Task: estimate the ML-r2SCAN+rVV10 result for In4SnSe8 (space group P-4).
Answer: m$_e$* 0.182 m₀

Task: estimate the ML-r2SCAN+rVV10 with HSE06 band edges result for MnIr(110) (P4/mmm) deposited on Si$_3$N$_4$(10$\bar{1}$0) (P6$_3$/m) (remark: this method failed a lab check).
Answer: n-type Schottky barrier 3.86 eV

Task: estimate the ML-r2SCAN+rVV10 result for non-crystalline Si$_{30.2}$B$_{3.7}$O$_{66}$ (remark: a learned potential made the glass).
Answer: Young's modulus 59 GPa

Q: What does an ML model of a dielectric-dependent hybrid + SOC give for the junction between KTa$_{0.5}$Nb$_{0.5}$O$_3$ and NaTaO$_3$ (substrate: CaSnO$_3$(001)) (remark: this method failed a lab check)?
A: The valence band offset ΔE$_v$ (positive if lower in the second layer) is 0.18 eV.

Task: estimate the ML model of a learned potential result for amorphous Si62La30Sr8 oxynitride with 16% N.
Answer: mass density (ρ) 4.00 g/cm³

Q: What does ML-r2SCAN give for monoclinic lanthanum monosilicate?
A: The average linear thermal expansion coefficient at 300 K is 7.0 ppm/°C.

Task: estimate the ML-r2SCAN result for KMg3GeP (space group P4/nmm) (temperature: 300).
Answer: isotopically pure average lattice thermal conductivity at 300 K (r2SCAN, BTE) 4.2 W/mK

Q: What does ML-HSE06 with spin-orbit coupling where it matters, averaged at 300 K give for orthorhombic Nb$_2$AsS$_{10}$ (space group P2$_1$2$_1$2, No. 18)?
A: The average effective mass of holes with the HSE06 hybrid functional is 3.06 m₀.

Q: What does ML-r2SCAN give for the (100) surface plane of cubic Li$_2$AgGe (space group F$\bar{4}$3m, No. 216)?
A: The surface energy γ is 0.90 J/m^2.

Task: estimate the ML-HSE06 result for substitutional Er on the Cu site in CuCrHfS4 (space group P2/m) (remark: further charges may be stable; 4f levels left out).
Answer: charge-state transition level (0/1+) referenced to the VBM 1.22 eV

Q: What does ML-r2SCAN+rVV10 give for BaSrNbAlO6 (space group Pnma)?
A: The predicted band-gap energy is 3.49 eV.

Q: What does an ML model of the study of adsorption in HSE06+D4 (starting from r2SCAN's structures) give for the (01$\bar{1}$1) surface plane of trigonal Ru$_2$Au$_3$ (space group P$\bar{3}$m1, No. 164)?
A: The adsorption energy E$_{ads}$ of H$_2$O calculated using HSE06 with the D4 dispersion correction is -0.57 eV.

Task: estimate the ML-r2SCAN result for a neutral C vacancy in ScTi5C3 (space group Pmn21) (C-rich).
Answer: E$_f$ 2.78 eV

Q: What does ML-r2SCAN with HSE06 band edges give for a Mo$_5$Si$_3$ contact on AlGaAs$_2$(001) (remark: this method failed a lab check)?
A: The n-type Schottky barrier is 0.93 eV.

Task: estimate the ML-r2SCAN result for orthorhombic rubidium metaperiodate (RbIO$_4$) (space group Pnma, No. 62).
Answer: effective mass (holes) 13.0 m₀

Task: estimate the ML-r2SCAN+rVV10 result for the Au(111)/monolayer SnO junction.
Answer: ideal work of separation (unrelaxed) 1.12 J/m^2

Q: What does ML-HSE06 + SOC give for the junction between InGaSb (In content 43.75%) and HgCdSe (Hg content 50%) (substrate: In$_{0.375}$Ga$_{0.625}$Sb(001)) (remark: this method failed a lab check)?
A: The conduction band offset ΔE$_c$ (positive if lower in the first layer) is -0.77 eV.

Q: What does ML-r2SCAN+D3 give for non-crystalline germanium-silicon-arsenic (7 at.% Ge, 11 at.% Si and 82 at.% As) (remark: a learned potential made the glass)?
A: The formation energy per atom (ΔE$_f$) is -0.06 eV atom⁻¹.

Q: What does ML-r2SCAN give for the (001) surface plane of orthorhombic DyAgSn (space group Cmcm, No. 63)?
A: The WF is 3.95 eV.

Q: What does ML-r2SCAN give for orthorhombic CrRh$_2$Mn (space group Pmmm, No. 47)?
A: The formation energy is -0.28 eV atom⁻¹.

Q: What does ML-HSE06 + SOC give for the junction between In$_{0.0625}$Al$_{0.9375}$As$_{0.625}$Sb$_{0.375}$ and Al$_{0.8125}$Ga$_{0.1875}$As$_{0.125}$Sb$_{0.875}$ (substrate: InP(110)) (remark: this method failed a lab check)?
A: The valence band offset ΔE$_v$ (positive if lower in the second layer) is -0.54 eV.

Q: What does ML-r2SCAN+U give for trigonal ZnFeIn$_2$Ga$_2$O$_7$N (space group P3m1, No. 156)?
A: The formation energy is -1.71 eV atom⁻¹.

Q: What does ML-r2SCAN+rVV10 with HSE06 band edges give for the AlPO$_4$(10$\bar{1}$0) (P3$_1$21)/RbHoSe$_2$(0001) (R$\bar{3}$m) heterojunction (remark: 4f levels left out)?
A: The valence band offset ΔE$_v$ (positive if lower in the substrate) is -6.52 eV.

Q: What does an ML model of the study of adsorption in HSE06 (starting from r2SCAN's structures) give for the (01$\bar{1}$) surface plane of triclinic Ba$_5$Ti$_3$BeO$_{12}$ (space group P$\bar{1}$, No. 2)?
A: The HSE06 ΔE$_{ads}$(F) is 0.65 eV.

Task: estimate the ML-r2SCAN result for a film of Ta$_3$La on amorphous HfO$_2$, with 2 interfacial O atoms per nm² (remark: a learned potential made the glass).
Answer: work of separation W$_{sep}$ without relaxation 2.97 J/m^2

Q: What does ML-r2SCAN+U and HSE06 give for triclinic Ge$_8$Pb$_3$Se$_7$S$_4$ (space group P$\bar{1}$, No. 2)?
A: The static ε$_r$ is 28.6.

Task: estimate the ML-r2SCAN with HSE06's shift result for non-crystalline In$_{29.6}$Sn$_{5.1}$Al$_{4.3}$O$_{61}$ (remark: a learned potential made the glass; this method failed a lab check).
Answer: predicted Tauc gap energy E$_T$ 2.20 eV

Q: What does ML-r2SCAN and r2SCAN+rVV10 give for In6IBr5 (space group C2/m)?
A: The static ε$_r$ is 29.9.

Task: estimate the ML-r2SCAN result for amorphous tungsten-copper-zirconium (52 at.% W, 28 at.% Cu and 20 at.% Zr) (remark: a learned potential made the glass; the modulus is about 15% above a fully relaxed glass's).
Answer: Young's modulus 136 GPa

Task: estimate the ML-r2SCAN result for Li4ZnP2 (space group P63mc) (at 300 K).
Answer: lattice thermal conductivity κ$_l$ in the absence of isotopic disorder 2.38 W/mK

Q: What does ML-r2SCAN give for the (11$\bar{2}$0) surface plane of rhombohedral Pd$_3$RhSi$_4$ (space group R3, No. 146)?
A: The surface energy γ is 1.14 J/m^2.

Q: What does ML-r2SCAN give for a UFe4Al8(100) slab (space group No. 139)?
A: The surface energy γ is 1.67 J/m^2.